These calculated values have been blurred a little, so none is exact.

Note that the approximate r²SCAN (+1/+3) transition level above the valence band for a nearest-neighbor S_{O}–Zn_{Ga} pair in beta-gallium oxide (No. 12) is about 0.28 eV.
For O on S's site next to Ti on Mo's site in 2H-MoS2 (P63/mmc), the (-1/0) acceptor level above the valence band at the approximate HSE06 level of theory is 0.3 eV.
Turning to a nearest-neighbor Cl_{C}–P_{C} pair in 4H-silicon carbide, the approximate HSE06 (0/+1) donor level above the valence band amounts to 2.3 eV.
For a nearest-neighbor Nb_{Zr}–O_{i} pair in m-zirconia (remark: Nb_Zr–O_i(-3) is lower with its parts further apart; the host may rearrange around Nb_Zr–O_i(-3)), the (-3/-2) triple acceptor level above the valence band at the approximate HSE06 level of theory is 4.85 eV.
Within approximate PBE0, the (+1/+4) transition level above the valence band for a nearest-neighbor In_{Ga}–N_{O} pair in monoclinic gallium oxide (remark: In_Ga–N_O(+4) can rearrange into a lower defect; In_Ga–N_O(+4) has rearranged away from the named sites; In_Ga–N_O(+4) may not be converged; the host may rearrange around In_Ga–N_O(+4)) comes to about 0.73 eV.
Note on a nearest-neighbor F_{O}–V_{Zr} pair in zircon (ZrSiO4): (-3/-1) transition level above the valence band with approximate HSE06 is about 1.79 eV.
For a nearest-neighbor F_{O}–P_{Si} pair in sinoite (disilicon dinitride oxide), approximate PBE0 gives the (-2/0) transition level above the valence band as about 5.45 eV.
